compound  space group  functional  result
orthorhombic La₆AlSi₂  Immm, orthorhombic  ML-r²SCAN  Drude plasma energy ħΩ_p 1.47 eV
tetragonal CsRh₄₀Te₈  P4/mmm, tetragonal  ML-r²SCAN+rVV10  Drude plasma energy ħΩ_p 3.30 eV
Ba3Ti2CrNiTe3Se6  Cmcm  ML-r²SCAN  Drude plasma energy ħΩ_p 1.07 eV
NaCdIn10Si2Ag2  F-43m  ML-r²SCAN  Drude plasma energy ħΩ_p 4.48 eV
tetragonal Lu₆Ge₁₈AsPt₄  I4mm, tetragonal  ML-r²SCAN, from the Fermi surface  average unscreened plasma frequency 3.53 eV
Ni6InPt  P6322  ML-r²SCAN  Drude plasma energy ħΩ_p 4.41 eV
orthorhombic Y₄Mg₃Si₂  Amm2, orthorhombic  ML-r²SCAN  Drude plasma energy ħΩ_p 2.23 eV
trigonal Ir₃Ga₂  P3̄m1, trigonal  ML-r²SCAN  Drude plasma energy ħΩ_p 6.62 eV
Zr3Sc2V3Co  Amm2  ML-r²SCAN  Drude plasma energy ħΩ_p 1.62 eV
orthorhombic Sc₅Ta₃Nb₂Ge₁₅  Cmcm, orthorhombic  ML-r²SCAN  Drude plasma energy ħΩ_p 2.42 eV
ZrRe2  P63/mmc  ML-r²SCAN  Drude plasma energy ħΩ_p 3.78 eV
Sr6Hf13Al3Zn2  I-4  ML-r²SCAN, from the Fermi surface  average unscreened plasma frequency 1.48 eV